Machine-learning estimates, not calculations

bixbyite In2O3, complex of substitutional La on the In sublattice and a vacancy on the O site by ML-HSE06 -> defect-pair binding energy for La_In(0) + v_O(+2) → La_In–v_O(+2) 0.1 eV
C (Fd-3m), substitutional P on the C sublattice paired with interstitial N by ML-estimated HSE06 -> pair binding energy for a Fermi level at mid-gap 1.16 eV
bromellite (BeO), B in place of one Be atom next to N replacing an O atom by ML-predicted HSE06 -> binding energy when E_F lies at mid-gap 2.09 eV
β-Si3N4, nearest-neighbour configuration of a single Sr atom replacing Si and La on the Si sublattice by ML-estimated HSE06 -> defect-pair binding energy for La_Si(0) + Sr_Si(+1) → La_Si–Sr_Si(+1) 1.33 eV
4H-SiC, Bi_C-H_i pair by ML-HSE06 -> energy gain upon Bi_C(+1) + H_i(-1) → Bi_C–H_i(0) 1.12 eV
zinc-blende ZnSe, N_Se-Sc_Zn pair by ML-HSE06 -> binding energy of the pair in charge state 0 0.77 eV
monoclinic HfO2, Lu_Hf-Mg_Hf complex by estimated HSE06 -> binding energy at E_F = the conduction band's bottom -0.33 eV
anatase TiO2, single C interstitial adjacent to a vacant Ti site by ML-HSE06 -> neutral-state association energy 9.26 eV
rock-salt MgO, single Mg vacancy adjacent to substitutional Zn on the Mg site by estimated HSE06 -> binding energy (attraction positive) for Zn_Mg(0) + v_Mg(-1) → Zn_Mg–v_Mg(-1) 0.86 eV
zinc-blende GaP (F-43m), single Cr interstitial next to the S_P substitutional defect by estimated HSE06 -> binding energy (positive if they attract) (S_P(+1) + Cr_i(+1) → S_P–Cr_i(+2)) -0.39 eV
zinc-blende SiGe, magnesium replacing a silicon atom next to a hydrogen atom at an interstitial site, an ordered alloy by ML-estimated HSE06 -> complex binding energy with E_F at the conduction band's bottom 0.06 eV
hexagonal BN, first-neighbour pair formed by the Be_B substitutional defect and the Ge_B substitutional defect by ML-estimated HSE06 -> binding energy when E_F lies at the conduction band's bottom -0.38 eV
monoclinic ZrO2 (P21/c), single H interstitial immediately neighbouring one Cl atom in an interstitial position by ML-predicted HSE06 -> energy lowering upon pairing, Cl_i(+2) + H_i(+1) → Cl_i–H_i(+3) -0.04 eV
hafnon, HfSiO4, substitutional Cu on the Si site immediately neighbouring the F interstitial by ML-predicted HSE06 -> pair binding energy (Cu_Si(0) + F_i(-1) → Cu_Si–F_i(-1)) 1.41 eV
2H-MoS2 (P63/mmc), nearest-neighbor pair of a C atom occupying a S site and As at a S site by surrogate HSE06 -> binding energy associated with As_S(-1) + C_S(0) → As_S–C_S(-1) 0.63 eV
rhombohedral LaAlO3, Zn_La-Zr_La pair by estimated HSE06 -> association energy for Zn_La(-3) + Zr_La(0) → Zn_La–Zr_La(-3) 0.33 eV
wurtzite AlN, complex of an Ag atom occupying an Al site and an O atom at an interstitial site by estimated HSE06 -> charge-neutral pair binding energy 0.83 eV
zinc-blende InP, Cd on In's site next to Cu on In's site by surrogate HSE06 -> fixed-charge binding energy (q = -2) -0.14 eV
diamond cubic Si, nearest-neighbor pair of yttrium on the silicon site and carbon on the silicon site by ML-predicted HSE06 -> binding energy for C_Si(0) + Y_Si(-1) → C_Si–Y_Si(-1) 1.08 eV
hexagonal GaN, Hf occupying one Ga site paired with Li substituting for Ga at nearest-neighbour distance by estimated HSE06 -> energy released by the reaction Hf_Ga(+1) + Li_Ga(0) → Hf_Ga–Li_Ga(+1) 0.29 eV
crystalline InGaZnO4, with Ga and Zn ordered in rows, H_i defect adjacent to a single Sn atom replacing In by ML-estimated HSE06 -> equilibrium binding energy at mid-gap -0.39 eV
cubic GaAs, first-neighbour pair formed by the Hf-on-Ga substitution and Re substituting for Ga by ML-HSE06 -> charge-neutral pair binding energy 0.54 eV
wurtzite ZnO (P63mc), S substituting for O directly beside Si at a site normally held by O by surrogate HSE06 -> binding energy for S_O(0) + Si_O(+2) → S_O–Si_O(+2) 0.8 eV
zinc-blende AlAs (F-43m), vacancy on the As sublattice as a nearest neighbour of the Mn-on-Al substitution by ML-predicted HSE06 -> binding energy (positive if they attract) (Mn_Al(-1) + v_As(-1) → Mn_Al–v_As(-2)) 0.6 eV
HfZrO4 (Pc), vacancy of Zr next to interstitial N, an ordered alloy by ML-predicted HSE06 -> binding energy (positive if they attract) (Fermi level at the host's own trapped hole's level) 2.09 eV
diamond-cubic Ge (Fd-3m), first-neighbour pair formed by an extra Be atom between lattice sites and substitutional Ga on the Ge site by ML-predicted HSE06 -> energy lowering upon pairing, Ga_Ge(-1) + Be_i(0) → Ga_Ge–Be_i(-1) 0.24 eV
α-quartz SiO2, single Ba atom replacing Si as a nearest neighbour of the Al_Si substitutional defect by ML-predicted HSE06 -> Fermi-level-dependent binding energy at mid-gap -0.77 eV
In0.5Ga0.5As, with In and Ga in alternate (001) planes (the real alloy is mostly random), complex of N at an As site and interstitial C by surrogate HSE06 -> energy lowering upon pairing, N_As(0) + C_i(0) → N_As–C_i(0) 1.2 eV
ceria (CeO2) (Fm-3m), nearest-neighbor pair of sodium in place of one cerium atom and an As_O substitution by ML-HSE06 -> binding energy, neutral complex from neutral partners 4.79 eV
hexagonal La2O3, Al_La-Mn_i pair by estimated HSE06 -> stabilization energy of the pair in Al_La(0) + Mn_i(+5) → Al_La–Mn_i(+5) 1.43 eV
tetragonal SrTiO3, interstitial Cu next to interstitial N by ML-estimated HSE06 -> pair binding energy for a Fermi level at the host's own trapped hole's level -0.1 eV
α-Al2O3, Be_Al substitutional defect paired with Ge occupying one Al site at nearest-neighbour distance by ML-estimated HSE06 -> binding energy (positive if they attract) (between neutral defects) 5.48 eV